Q: What does ML-DFT (r2SCAN) give for orthorhombic TiNi2Si [Pnma]?
A: The bare plasma frequency ωpl is 2.05 eV.

Q: What does ML-r2SCAN+rVV10 give for monoclinic DyCaCsSe3 [P21/c]?
A: The effective mass of electrons is 0.55 m₀.

Q: What does ML-hybrid DFT (HSE06) give for amorphous Si24Se76 (remark: a learned potential made the glass)?
A: The estimated band gap (tail states excluded) is 2.71 eV.

Task: estimate the ML-r2SCAN with hybrid band edges result for the a-Zr0.6Al0.4O1.8/1L-MoTe2 heterojunction (remark: a learned potential made the glass; this method failed a lab check).
Answer: conduction band offset of Zr0.6Al0.4O1.8 with respect to MoTe2 1.47 eV

Q: What does ML-DFT (r2SCAN) give for amorphous Fe54B27P19 (remark: a learned potential made the glass)?
A: The formation energy is -0.06 eV atom⁻¹.

Q: What does ML-DFT (r2SCAN) give for monoclinic Al2GeO5 [C2/c] (temperature: 300)?
A: The mean κ_lat at 300 K with no phonon–isotope scattering (r2SCAN phonon BTE) is 19.9 W/m-K.

Q: What does ML-r2SCAN+rVV10 give for Pm-3m Ti3AlC(100) on top of I-42d CuInSe2(110) (remark: this method failed a lab check)?
A: The work per unit area to separate the interface into two free surfaces is 1.88 J/m^2.

Task: estimate the ML-hybrid DFT (HSE06) result for monoclinic SnCaBaO4 [P21/m].
Answer: electronic contribution to the dielectric constant 3.28

Task: estimate the ML-r2SCAN with HSE06 band edges result for ErGa2 in contact with Si(110) (remark: this method failed a lab check; 4f levels left out).
Answer: φBn 0.43 eV

Q: What does ML-r2SCAN+rVV10 give for the Ti3C2Cl2/1L-SnS contact?
A: The unrelaxed separation energy per unit area is 0.25 J/m^2.

Q: What does ML-DFT (r2SCAN) give for the (10-10) surface of CoTe5 [P-3m1]?
A: The vacuum work function is 4.70 eV.

Task: estimate the ML-DFT (r2SCAN) result for a tetragonal GaMgBaGe2(100) slab [I-4m2].
Answer: vacuum work function 3.50 eV